Calculated results with some random noise added

Within approximate HSE06, the C interstitial, q = -2 in rhombohedral LaAlO3 is found to have an energy barrier for diffusion (excluding formation) (in all three dimensions) of 2.19 eV.
S migration by the vacancy mechanism in HfO2 (Pca21) (polar orthorhombic, on O's site, paired with a vacancy of O, charge 0) was studied in approximate r2SCAN (remark: At the highest saddle the closed shell isn't the lowest electronic state), where its migration barrier (along [1 0 0]) equals 2.75 eV.
The O_S-V_S pair with charge +2 in ZnS (zinc-blende) was studied in approximate r2SCAN, where its diffusion barrier (in all three dimensions) equals 2.21 eV.
Ni substituting Ta and migrating via a Ta vacancy in WC-type TaN was studied in approximate r2SCAN, where its migration enthalpy (within the (0 0 1) plane) equals 2.47 eV.
Within approximate r2SCAN, vacancy-mediated S diffusion in SiO2 (P3221) (α-quartz, on O's site, paired with a vacancy of O, charge 0) (remark: At the highest saddle the closed shell isn't the lowest electronic state) is found to have an activation energy for migration (along [0 0 1]) of 5.22 eV.
In migration by the interstitial mechanism in Cu2O (Pn-3m) (cuprite, charge +1) was studied in approximate r2SCAN, where its activation energy for migration (in all three dimensions) equals 0.69 eV.
Se substituting Te and migrating via a Te vacancy in charge state +2 in ZnTe (F-43m) (zinc-blende) was studied in approximate r2SCAN, where its kinetic barrier to long-range diffusion (in all three dimensions) equals 1.57 eV.
Mobile interstitial Au [-1] in MgO (rock-salt) was studied in approximate r2SCAN, where its migration barrier (in all three dimensions) equals 0.83 eV.
Interstitial gold diffusion in CaF2 (Fm-3m) (fluorite-type, charge -1) was studied in approximate HSE06 (remark: In r2SCAN a form with the displaced host atom further from the guest, or the host further rearranged, lies up to 0.6 eV below the lowest compact form; The lowest form's or the saddle's largest moves, in the smaller cell and then in HSE06, add up to over 0.8 Å, so HSE06's value is less sure), where its diffusion barrier (within the (1 1 1) plane) equals 0.38 eV.
Within approximate r2SCAN, the +1 state of Au interstitial in orthorhombic Si2N2O is found to have a migration barrier (along [0 0 1]) of 0.78 eV.
Cl_O bound to a nearest-neighbour O vacancy, q = +1 in ZrSiO4 (zircon-type) was studied in approximate HSE06 (remark: At the highest saddle the closed shell isn't the lowest electronic state), where its migration barrier (in all three dimensions) equals 4.5 eV.
Mobile interstitial Ni [0] in monoclinic ZrO2 was studied in approximate HSE06, where its migration barrier (within the (1 0 0) plane) equals 1.93 eV.
Within approximate r2SCAN, Nb migration by the vacancy mechanism in Al (Fm-3m) (fcc, on Al's site, paired with a vacancy of Al) is found to have a rate-limiting migration barrier (in all three dimensions) of 1.59 eV.
Within approximate r2SCAN, Al(i), q = +3 in bixbyite Sc2O3 is found to have a long-range migration barrier (in all three dimensions) of 1.93 eV.
Within approximate HSE06, Pd migration by the interstitial mechanism in TiO2 (P42/mnm) (rutile, charge +2) is found to have an energy barrier for diffusion (excluding formation) (along [0 0 1]) of 1.06 eV.
Within approximate r2SCAN, copper migration by the interstitial mechanism in Ga2O3 (C2/m) (β-phase, charge +1) is found to have a migration barrier (along [0 1 0]) of 0.29 eV.
Within approximate HSE06, interstitial Zn diffusion in Y3Al5O12 (Ia-3d) (garnet, charge +2) is found to have a long-range migration barrier (in all three dimensions) of 0.98 eV.
Within approximate r2SCAN, the interstitial Ga atom, q = +3 in GeO2 (P3121) (α-quartz) is found to have a hopping barrier for long-range diffusion (along [0 0 1]) of 0.27 eV.
Within approximate r2SCAN, the +1 state of interstitial B in SiGe (F-43m) (ordered zinc-blende) is found to have an activation energy for migration (in all three dimensions) of 0.5 eV.
Interstitial P atoms carrying total charge +1 in zinc-blende GaSb was studied in approximate HSE06, where its migration barrier (in all three dimensions) equals 0.74 eV.
Within approximate r2SCAN, Zn on the Ti site paired with a Ti vacancy in Ti (hcp) is found to have a long-range migration barrier (within the (0 0 1) plane) of 0.79 eV.
Br_i [-1] in WSe2 (P63/mmc) (bulk 2H) was studied in approximate HSE06 (remark: r2SCAN's barrier changed by -0.36 eV from the smaller supercell to the larger, so it may not be converged in the cell's size), where its migration enthalpy (within the (0 0 1) plane) equals 1.58 eV.
Mn(i) in charge state +2 in GaP (F-43m) (zinc-blende, unpaired electrons: 5) was studied in approximate r2SCAN, where its migration enthalpy (in all three dimensions) equals 0.76 eV.
Within approximate r2SCAN, interstitial Cl diffusion in AlN (P63mc) (wurtzite, charge +1) is found to have a migration barrier (in all three dimensions) of 1.55 eV.
Within approximate HSE06, the interstitial Ag atom in charge state +1 in θ-Al2O3 (remark: The lowest form's or the saddle's largest moves, in the smaller cell and then in HSE06, add up to over 0.8 Å, so HSE06's value is less sure) is found to have a migration energy (along [0 1 0]) of 0.03 eV.
Ag migration by the vacancy mechanism in CoSi2 (Fm-3m) (fluorite-type, on Co's site, paired with a vacancy of Co) was studied in approximate r2SCAN, where its long-range migration barrier (in all three dimensions) equals 2.65 eV.
Be migration by the interstitial mechanism in BN (F-43m) (zinc-blende, charge +2) was studied in approximate HSE06, where its energy barrier for diffusion (excluding formation) (in all three dimensions) equals 2.35 eV.
Within approximate HSE06, mobile interstitial Ti, q = 0 in Si (diamond-cubic, unpaired electrons: 2) is found to have a migration barrier (in all three dimensions) of 1.4 eV.
S on interstitial sites in charge state -2 in hafnon, HfSiO4 was studied in approximate r2SCAN (remark: In r2SCAN a form with the displaced host atom further from the guest, or the host further rearranged, lies up to 0.7 eV below the lowest compact form), where its diffusion barrier (along [0 0 1]) equals 0.44 eV.
Co(i) in charge state +2 in GaN (P63mc) (wurtzite, unpaired electrons: 3) was studied in approximate HSE06, where its kinetic barrier to long-range diffusion (within the (0 0 1) plane) equals 1.56 eV.
Zn(Y) diffusing via V(Y) in charge state -4 in Y2O3 (bixbyite) was studied in approximate HSE06 (remark: The guest and the vacancy have formal charges of one sign, so they may repel, and be kept together only by the definition), where its migration enthalpy (in all three dimensions) equals 2.07 eV.
Within approximate HSE06, interstitially diffusing Zr [+4] in hexagonal La2O3 is found to have a migration barrier (within the (0 0 1) plane) of 1.77 eV.